Properties predicted by machine learning for known or invented materials (not simulated directly).

Calculations on the beryllium(0001)/bismuth oxide (−101) interface with ML-r²SCAN+rVV10 (remark: this method failed a lab check) yield a work of separation of 1.06 J/m².
Calculations on the lead zirconium tin oxide Pb4Zr3SnO12 [R3m] with ML-hybrid DFT (HSE06) yield a static dielectric constant of 73.
With ML-HSE06 + SOC, we obtain for the junction between Al0.6875Ga0.3125P0.375Sb0.625 and InAs1−xSbx (x = 0.25) on GaSb(001) (remark: this method failed a lab check) a hole barrier from the first layer into the second of -0.08 eV.
With ML-DFT (r2SCAN), we obtain for amorphous silicon titanium magnesium oxynitride (Ti/(Si+Ti+Mg) = 0.12, Mg/(Si+Ti+Mg) = 0.11, N/(N+O) = 0.12) (remark: a learned potential made the glass) a formation energy of -2.67 eV/atom.
Calculations on intermetallic Sc2CuGa [Fm-3m] with ML-DFT (r2SCAN) yield a bulk modulus of 92 GPa.
With ML-DFT (r2SCAN), we obtain for the (021) surface plane of zirconium tantalum niobium oxide ZrTaNbO7 [Cm] (from the bulk band edges) an ionization energy of 7.80 eV.
Calculations on Fe incorporated on the Zn sublattice in ZnY2As2Se [P3m1] with ML-hybrid DFT (HSE06) (remark: further charges may be stable) yield a transition level above valence band (+1/0) of 0.06 eV.
Calculations on BiAs3O9 [C2/m] with ML-r²SCAN+U yield a static dielectric constant of 19.3.
Calculations on P42/mnm IrO2(110) on P42/nmc Zn3P2(100) with ML-r²SCAN+rVV10 with HSE06 band edges (remark: this method failed a lab check) yield an electron barrier of 0.84 eV.
Calculations on BL AgC2Sb2H2S2Cl with ML-r²SCAN+rVV10 (remark: this method failed a lab check) yield a work of separation of 0.363 J/m².
Calculations on the junction between InxGa1−xAs (x = 0.4375) and InxGa1−xP (x = 0.9375) on GaAs(001) with ML-HSE06 + SOC (remark: this method failed a lab check) yield an electron barrier from the first layer into the second of 0.19 eV.
With ML-DFT (r2SCAN), we obtain for amorphous W0.51Mo0.12B0.37 (remark: a learned potential made the glass; the modulus is about 15% above a fully relaxed glass's) a Young's modulus of 295 GPa.
Calculations on the (110) surface plane of intermetallic BaAuSn3 [I4mm] with ML-DFT (r2SCAN) yield a work function of 3.60 eV.
With ML-DFT (r2SCAN), we obtain for WIr3 on 6H-SiC(0001) an interface energy of 0.96 J/m².
With ML-r²SCAN+rVV10, we obtain for BL Ta2PdTe6 (remark: this method failed a lab check) a work of separation of 0.352 J/m².
Calculations on Eu2CoGe6Ir [P-43m] with ML-DFT (r2SCAN) yield a bulk modulus of 94 GPa.
With ML-DFT (r2SCAN), we obtain for amorphous Mg0.75Ba0.25O (remark: a learned potential made the glass) a static dielectric constant of 12.5.
Calculations on the niobium(110)/yttrium orthosilicate (001) interface with ML-r²SCAN+rVV10 with HSE06 band edges yield an electron barrier of 2.40 eV.
Calculations on V migration by the vacancy mechanism in Ti3V3N5 [R-3m] (path: the easiest) with ML-r²SCAN on a learned potential's paths yield a migration barrier of 3.00 eV.
Calculations on ZnBaSO [R3m] with ML-HSE06+D3 yield a predicted band gap of 3.46 eV.
Calculations on Ru3Sn3RhV3Te6 [R3] with ML-DFT (r2SCAN) yield a predicted band gap of 0.49 eV.
Calculations on the Si_Gd + Gd_Si antisite pair in Gd4SiGe3O14 [Cmmm] (charge: 0) with ML-DFT (r2SCAN) yield an energy to exchange two nearby atoms of 4.30 eV.
With ML-DFT (r2SCAN), we obtain for Sr2Cu(PO4)2 [P-42m] a hole mass of 5.2 m_e.
Calculations on the N_H + H_N antisite pair in C5H9N2NaO6 [P-1] (charge: 0) with ML-DFT (r2SCAN) yield an energy to exchange two nearby atoms of 0.58 eV.
With ML-DFT (r2SCAN), we obtain for the dysprosium palladium silicide DyPd2Si2 [I4/mmm] a bulk modulus of 145 GPa.
With ML-DFT (r2SCAN), we obtain for Co4Ga2As [I41/amd] a plasma frequency of 3.10 eV.
With ML-DFT (r2SCAN), we obtain for CrPuS3 [Pnma] a predicted band gap of 0.16 eV.
With ML-r²SCAN+U+rVV10, we obtain for NaMnI5 [P-1] a predicted band gap of 0.00 eV.
Calculations on Ga on Ge's site in GeSe [Pnma] with ML-DD-RSH-CAM (remark: further charges may be stable) yield a transition level above valence band (+1/0) of 0.36 eV.
With ML-DFT (r2SCAN), we obtain for a neutral Cr vacancy in chromium oxide CrO3 [P-421m] (Cr-rich) a formation energy of 9.52 eV.
Calculations on the rubidium indium protactinium bromide RbIn2PaBr8 [P21] with ML-r²SCAN+rVV10 yield a predicted band gap of 1.30 eV.
Calculations on the (110) surface plane of intermetallic Ta4Nb3Rh [I-43m] with ML-DFT (r2SCAN) yield a work function of 4.52 eV.